{"formula": "melt-quenched amorphous TeMgYON (25.2 at.% Te, 9.1 at.% Mg, 7 at.% Y, 36.4 at.% O and 22.3 at.% N)", "xc": "an ML model of a learned potential", "density ρ [g cm⁻³]": 4.7}
{"formula": "amorphous Ge15Si19Ga4Se62", "xc": "an ML model of a learned potential", "density ρ [g cm⁻³]": 3.7}
{"formula": "amorphous Si32Ge15Se47S6", "xc": "an ML model of a learned potential", "density ρ [g cm⁻³]": 3.4}
{"formula": "amorphous Ir57As43 oxide", "xc": "an ML model of a learned potential", "density ρ [g cm⁻³]": 4.6}
{"formula": "melt-quenched amorphous MgSiON (25.2 at.% Mg, 17.5 at.% Si, 51.6 at.% O and 5.7 at.% N)", "xc": "an ML model of a learned potential", "density ρ [g cm⁻³]": 2.8}
{"formula": "melt-quenched amorphous AlSiTaON (17 at.% Al, 15.2 at.% Si, 4 at.% Ta, 60 at.% O and 3.8 at.% N)", "xc": "an ML model of a learned potential", "density ρ [g cm⁻³]": 3.2}
{"formula": "melt-quenched amorphous Ga–As–Se–S (13 at.% Ga, 15 at.% As, 53 at.% Se and 19 at.% S)", "xc": "an ML model of a learned potential", "density ρ [g cm⁻³]": 4.0}
{"formula": "melt-quenched amorphous lanthanum silicon tantalum oxide (Si/(La+Si+Ta) = 0.38, Ta/(La+Si+Ta) = 0.15)", "xc": "an ML model of a learned potential", "density ρ [g cm⁻³]": 5.3}
{"formula": "melt-quenched amorphous magnesium titanium oxide (Ti/(Mg+Ti) = 0.22)", "xc": "an ML model of a learned potential", "density ρ [g cm⁻³]": 3.4}
{"formula": "amorphous As14Sb12Ge15Se59", "xc": "an ML model of a learned potential", "density ρ [g cm⁻³]": 4.4}
{"formula": "amorphous Si53La47 oxynitride with 24% N", "xc": "an ML model of a learned potential", "density ρ [g cm⁻³]": 4.7}
{"formula": "amorphous As17Sb7Te67Se9", "xc": "an ML model of a learned potential", "density ρ [g cm⁻³]": 5.6}
{"formula": "melt-quenched amorphous Ga–Ge–Si–S (7 at.% Ga, 11 at.% Ge, 5 at.% Si and 77 at.% S)", "xc": "an ML model of a learned potential", "density ρ [g cm⁻³]": 2.2}
{"formula": "melt-quenched amorphous Sb–Te–Se (37 at.% Sb, 53 at.% Te and 10 at.% Se)", "xc": "an ML model of a learned potential", "density ρ [g cm⁻³]": 5.9}
{"formula": "amorphous As28Te72", "xc": "an ML model of a learned potential", "density ρ [g cm⁻³]": 5.6}
{"formula": "melt-quenched amorphous Si–As–Te–Se (6 at.% Si, 14 at.% As, 20 at.% Te and 60 at.% Se)", "xc": "an ML model of a learned potential", "density ρ [g cm⁻³]": 4.4}